A fitted model's guesses for real and hypothetical materials

Within ML-r2SCANh, monoclinic Mg16Ag8B8O31Te (space group Cm) is found to have a predicted electronic band gap of 2.43 eV.
triclinic C18H22I4O6 (space group P-1) was studied in ML-r2SCAN+rVV10, where its predicted electronic band gap equals 2.59 eV.
Within ML-r2SCAN+rVV10, monoclinic Cd2SiTe4 (space group Pc) is found to have a predicted electronic band gap of 1.56 eV.
Within ML-r2SCAN+rVV10, orthorhombic La-Ag-In compound LaAgIn6 (space group Cmmm) is found to have a predicted electronic band gap of 0.00 eV.
EuPtTiTe5 (space group Pm) was studied in ML-r2SCAN, where its predicted electronic band gap equals 0.00 eV.
hexagonal Co-Ni-Pt compound Co3Ni3Pt (space group P63/m) was studied in ML-r2SCAN, where its predicted electronic band gap equals 0.00 eV.
trigonal thallium plutonium bromide Tl2PuBr6 (space group P-31m) was studied in ML-r2SCAN+rVV10, where its predicted electronic band gap equals 0.63 eV.
Within ML-r2SCAN, orthorhombic Rb3Ga2Ge4Au3O11 (space group Pnma) is found to have a predicted electronic band gap of 2.27 eV.